rhenium monocarbide (I41md) | ML-DFT-HSE06 | estimated energy gap 0.00 eV